Values estimated by a neural network for known or invented materials.

According to ML-r2SCAN, the (110) surface of ZnF2 (P42/mnm) has a VBM depth below vacuum of 8.5 eV. At the ML-r2SCAN level, a Ba2Si2Te(111) slab (I-42d) shows a VBM depth below vacuum of 3.5 eV. At the ML-r²SCAN+rVV10 level, an Au2CuRbTe2(112) slab (C2/m) shows a VBM depth below vacuum of 4.5 eV. At the ML-r²SCAN+U+rVV10 level, a CCrN3O20V3(010) slab (Cc) shows a VBM depth below vacuum of 8.1 eV. According to ML-r²SCAN+rVV10, a F6SnZn(010) slab (P-1) has a VBM depth below vacuum of 10.1 eV. At the ML-r²SCAN+D4 level, the (0001) surface of InCl2 (P63/mmc) shows a VBM depth below vacuum of 6.9 eV. At the ML-r2SCAN level, a Ni2O8Si2Ti(010) slab (Pc) shows a VBM depth below vacuum of 6.8 eV. According to ML-r2SCAN, a CrO25Si11(10-2) slab (P2) has a VBM depth below vacuum of 7.4 eV. According to ML-r2SCAN, an AgIn6Li2Se12Tl3(310) slab (C2/m) has a VBM depth below vacuum of 5.2 eV. At the ML-r2SCAN level, a Ga3InO9Y2(11-20) slab (P63cm) shows a VBM depth below vacuum of 6.3 eV. At the ML-r²SCAN+rVV10 level, an AgGaSe3Zn(110) slab (C2221) shows a VBM depth below vacuum of 5.9 eV. At the ML-r²SCAN+U+rVV10 level, a CoO4V(010) slab (Pnma) shows a VBM depth below vacuum of 8.1 eV. According to ML-r2SCAN, a K2O7Zn2Zr2(01-12) slab (P-3m1) has a VBM depth below vacuum of 4.9 eV. According to ML-r2SCAN, a CGa2S(210) slab (Pna21) has a VBM depth below vacuum of 5.6 eV. According to ML-r²SCAN+rVV10, a Br4Ca2HLi(102) slab (P-1) has a VBM depth below vacuum of 6.5 eV. At the ML-r2SCAN level, the (01-1) surface of Ag2PdP2O7 (P-1) shows a VBM depth below vacuum of 6.4 eV. According to ML-r²SCAN+rVV10, a BiNbO4(10-10) slab (P32) has a VBM depth below vacuum of 6.8 eV. At the ML-r2SCAN level, the (011) surface of Tl2ZnB2O5 (C2) shows a VBM depth below vacuum of 5.5 eV. At the ML-r2SCAN level, the (010) surface of BaCoO2 (Cmc21) shows a VBM depth below vacuum of 1.9 eV. At the ML-r²SCAN+rVV10 level, a BiTeZn(001) slab (Pnma) shows a VBM depth below vacuum of 4.8 eV. According to ML-r2SCAN, a CaO6ScYZr(001) slab (P-1) has a VBM depth below vacuum of 5.6 eV. According to ML-r2SCAN, the (01-12) surface of ZnMnO3 (R-3) has a VBM depth below vacuum of 6.4 eV. At the ML-r2SCAN level, the (001) surface of CdGa2SeS3 (P1) shows a VBM depth below vacuum of 6.2 eV. At the ML-r2SCAN level, a S5SiSr2Zn(101) slab (Cc) shows a VBM depth below vacuum of 5.4 eV.